Estimates for ideal, clean interfaces

cubic protactinium nitride (111) grown on rhombohedral Ti8C5(01-15); surrogate r2SCAN+rVV10; work of separation 2.9 J m-2
cubic aluminum antimonide (110) grown on orthorhombic silicon triboride (100); surrogate r2SCAN+rVV10; work of separation 2.3 J m-2